Machine-learning estimates for materials that may not exist

ML-r2SCAN with HSE06 band edges predicts that Be on B's site in BP (space group F-43m) (in the growth that favours it most) (remark: further charges may be stable) has a ΔH$_{f}$ (E$_{F}$ = E$_{VBM}$ + E$_{g}$/2) of 0.76 eV.
ML-r2SCAN+U predicts that PdMnFeO4 (space group Cc) has an electron effective mass m* of 1.74 m_e.